Surrogate-model predictions

monoclinic HfO2 (space group P21/c), Na on Hf's site next to Sn on Hf's site by ML-HSE06 → binding energy E_b for Na_Hf[3-] + Sn_Hf[2-] → (Na_Hf-Sn_Hf)[5-] (> 0 is attractive) -0.96 eV
zinc-blende InP (space group F-43m), Ga on P's site next to interstitial O by surrogate HSE06 → binding energy E_b for Ga_P[0] + O_i[0] → (Ga_P-O_i)[0] (> 0 is attractive) 0.44 eV
baddeleyite (zirconia), O vacancy next to a Re substitutional on Zr by ML-estimated HSE06 → binding energy E_b for neutral pair from neutral constituents (> 0 is attractive) 0.86 eV
4H-silicon carbide (space group P63mc), Y substitutional on C next to a B substitutional on C by ML-estimated HSE06 → binding energy E_b for B_C[-] + Y_C[+] → (B_C-Y_C)[0] (> 0 is attractive) 1.16 eV
diamond (carbon), Na interstitial next to a H interstitial by ML-estimated HSE06 → binding energy E_b for neutral pair from neutral constituents (> 0 is attractive) 3.52 eV
BN (space group F-43m), C on N's site next to P on N's site by estimated HSE06 → binding energy E_b for C_N[-] + P_N[0] → (C_N-P_N)[-] (> 0 is attractive) -0.19 eV
diamond-cubic Ge (space group Fd-3m), S on Ge's site next to interstitial Cl by surrogate HSE06 → binding energy E_b for neutral pair from neutral constituents (> 0 is attractive) 1.64 eV
alpha-alumina (space group R-3c), O self-interstitial next to an I substitutional on O by ML-predicted HSE06 → binding energy E_b for I_O[+] + O_i[+] → (I_O-O_i)[2+] (> 0 is attractive) 0.49 eV